1. In0.25Ga0.75As0.625P0.375/In0.5625Ga0.4375P heterojunction, coherently strained to (001)-oriented GaAs: ML-HSE06 with spin–orbit coupling (remark: this method failed a lab check) conduction-band offset (In0.5625Ga0.4375P minus In0.25Ga0.75As0.625P0.375) 0.13 eV
2. Mg0.375Zn0.625O/In0.1875Al0.4375Ga0.375N heterojunction, coherently strained to (0001)-oriented Mg0.0625Zn0.9375O: ML-HSE06 with spin–orbit coupling (remark: this method failed a lab check) conduction-band offset (In0.1875Al0.4375Ga0.375N minus Mg0.375Zn0.625O) -0.22 eV